# A fitted model's guesses for materials that may not exist

[ML-r2SCAN meta-GGA] Mg impurity in Pt at T = 750 K: free energy of segregation to grain boundaries = 0.05 eV
[ML-r2SCAN meta-GGA] Tl in Al at 550 K: free energy of segregation to grain boundaries = -0.76 eV
[ML-r2SCAN meta-GGA] I impurity in Co at T = 850 K: free energy of segregation to grain boundaries = -1.25 eV
[ML-r2SCAN meta-GGA] Ir impurity in Al at T = 450 K: free energy of segregation to grain boundaries = -0.63 eV
[ML-r2SCAN meta-GGA] Bi in Ta at 650 K: free energy of segregation to grain boundaries = -0.73 eV
[ML-r2SCAN meta-GGA] Mg impurity in Pt at T = 800 K: free energy of segregation to grain boundaries = 0.05 eV
[ML-r2SCAN meta-GGA] Cr impurity in Cu at T = 900 K: free energy of segregation to grain boundaries = -0.30 eV
[ML-r2SCAN meta-GGA] Ir in Ni at 750 K: free energy of segregation to grain boundaries = -0.21 eV